Estimates from a network trained on simulations (not simulated directly).

With ML-r²SCAN+U, we obtain for Zn2Hg2OF6 [Fd-3m] (temperature: 300 K) a lattice thermal conductivity of 2.3 W/(m K).
Calculations on C4H24B2MgO4 [P21212] with ML-r²SCAN+rVV10 yield a cohesive energy of 3.8 eV/atom.
With ML-DFT-r2SCAN, we obtain for AlGaCo3FeTiSc [R3m] a reflectance (dip in reflectance) of 48 %.
With ML-r²SCAN shifted to the HSE06 gap, we obtain for Sn2GaCsF8 [P-1] a direct absorption at 589 nm of 0 per μm.
With ML-DFT-r2SCAN, we obtain for VGe6Cu [Pmma] a lowest plasma frequency of 1.4 eV.
Calculations on Ba2ClBrF2 [P4mm] with ML-r²SCAN shifted to the HSE06 gap + spin-orbit coupling yield a birefringence at long wavelengths of 0.013.
Calculations on CuTlPTeSe2 [P21/c] with ML-DFT-r2SCAN yield a transverse sound speed of 1.3 km/s.
Calculations on RbCeOSe [P-6m2] with ML-r²SCAN+rVV10 shifted to the HSE06 gap yield a refractive index at 589 nm (across c) of 2.1.
Calculations on ZrMnF6 [P-1] with ML-r²SCAN+U yield a transverse sound speed of 2.2 km/s.
Calculations on LuAcK2S4 [Cm] with ML-r²SCAN+rVV10 yield an estimated least direct gap of 2.9 eV.
Calculations on MgRb2Se2 [Ibam] with ML-r²SCAN + spin-orbit coupling yield a r2SCAN gap with the coupling of 2.9 eV.
Calculations on Au2Ni3Rh3 [Amm2] with ML-DFT-r2SCAN (remark: probably metallic, and in good metals electrons carry most of the heat) yield a minimum lattice thermal conductivity of 0.9 W/(m K).
Calculations on PdOsLu [P3m1] with ML-DFT-r2SCAN yield a cohesive energy of 6.0 eV/atom.
With ML-r²SCAN+rVV10, we obtain for Fm-3m CaSe(100) on F-43m VFeSb(110) an interface dipole of -1.3 eV.
Calculations on Ga8As4Se5S5O8 [P1] with ML-DFT-r2SCAN yield a birefringence of 0.29.
Calculations on AlSi2(001) (Cmcm) with a LaPd3(111) overlayer with ML-r²SCAN+rVV10 yield a contact potential of -0.8 eV.
Calculations on MgV3B16Mo20 [P4/m] with ML-DFT-r2SCAN yield a log moment slope with log volume of 8.3.
With ML-DFT-r2SCAN, we obtain for Ni2In2Ga [Immm] an elastic constant (C33) of 174 GPa.
Calculations on SrB4S7 [Pmn21] with ML-DFT-r2SCAN yield a vibrational free energy (100 K) of 70 meV/atom.
Calculations on Ba2Mg5Pt3 [Cmc21] with ML-DFT-r2SCAN yield a highest plasma frequency of 3.4 eV.
With ML-DFT-r2SCAN, we obtain for AuSc4C2N [P-6m2] a reflectance (450 nm) of 49 %.
With ML-DFT-r2SCAN, we obtain for CaCu2SiGe [P63mc] a states at the Fermi level of 0.30 per eV per atom.
Calculations on La3GaCo3CuSi2Rh [I-4m2] with ML-DFT-r2SCAN yield an interband ε2 (1.5 eV) of 25.
With ML-DFT-r2SCAN, we obtain for GaNi2Sc [P-4m2] a permittivity at 633 nm (ε2) of 16.